Machine-learning estimates for materials that may not exist (not first-principles results).

We ran ML-r2SCAN on a film of yttrium monoselenide on aluminum nitride (0001̄) and found that its γ_int is 1.26 J m⁻². When a film of trinickel silicide on InGaP₂ (110) is calculated with ML-r2SCAN, the γ_int is 1.00 J m⁻². We ran ML-r2SCAN on ScCu on O-terminated diamond(110) and found that its γ_int is -4.61 J m⁻². We ran ML-r2SCAN on a film of molybdenum monoboride on boron arsenide (001) and found that its γ_int is 1.96 J m⁻².